Approximate values from a learned model for materials that may not exist:

Crystal, Space group, Theory, Remark, top zone-centre optical mode [1/cm]
Cs2 Ge1 O13 P4, P-1, ML-r²SCAN, without LO-TO splitting, 1307